Estimated by a model fitted to DFT

ML-HSE06 gives a beryllium atom occupying a carbon site next to substitutional gallium on the carbon sublattice in 4H-SiC (remark: shallow levels aren't counted) a transition level above valence band (0/-1) of 1.35 eV.
surrogate HSE06 predicts that As on O's site next to Si on Hf's site in polar orthorhombic HfO2 has a binding energy for all-neutral constituents of 1.77 eV.
ML-HSE06 predicts that the nearest-neighbour configuration of a vacancy on the O sublattice and the B_Al substitutional defect in α-Al2O3 has a pair binding energy at total charge -1 of 1.09 eV.
surrogate HSE06 predicts that the F_O substitutional defect next to a single Zr interstitial in monoclinic ZrO2 (remark: shallow levels aren't counted) has a ε(+3/+2) above the valence band maximum of 4.01 eV.
estimated HSE06 gives the nearest-neighbour pair of Sc at a site normally held by Si and interstitial F in diamond cubic Si (Fd-3m) a pair binding energy at total charge +2 of 1.13 eV.
ML-estimated HSE06 gives an extra, interstitial Cr atom paired with interstitial Ge in germanium (remark: shallow levels aren't counted) a ε(+2/+1) referenced to the valence band edge of 0.15 eV.
surrogate HSE06 gives a single Co interstitial adjacent to substitutional N on the O site in β-Ga2O3 (C2/m) (remark: shallow levels aren't counted) a transition level above valence band (+1/0) of 3.18 eV.
ML-predicted HSE06 predicts that a vanadium interstitial adjacent to the aluminum self-interstitial in w-AlN (remark: shallow levels aren't counted) has a transition level below conduction band (0/-1) of 0.25 eV.
surrogate HSE06 gives Nb on the Zn site next to a Zn atom at an interstitial site in wurtzite ZnO (remark: shallow levels aren't counted) a ε(+2/+1) referenced to the valence band edge of 2.27 eV.
ML-predicted r2SCAN predicts that Sb interstitial [+3] in GeO2 (rutile) has a kinetic barrier to long-range diffusion of 1.76 eV.
ML-HSE06 gives Al on Ti's site next to Si on Ti's site in rutile TiO2 (remark: shallow levels aren't counted) a +1/-1 charge-state transition energy above the VBM of 0.48 eV.